# Approximate values from a learned model

formula  symmetry  theory  result
Na4SSe4W  P212121, #19  ML-HSE06  estimated minimum direct band gap with spin-orbit coupling 1.94 eV
Y3Ca2Cl8  P-1  ML-r2SCAN+rVV10  B 27 GPa
Mg2Mn2Ni  I4/mmm, #139  ML-r2SCAN  lowest plasmon energy 13.0 eV
IrO20Sb12  I23, #197  ML-HSE06  estimated minimum direct band gap 1.52 eV